Estimated by a model fitted to DFT

crystal; method; work of separation W_sep [J m-2]
Ibam V6Si5(110) on Im-3m Ta(110); ML-estimated r2SCAN+rVV10; 4.5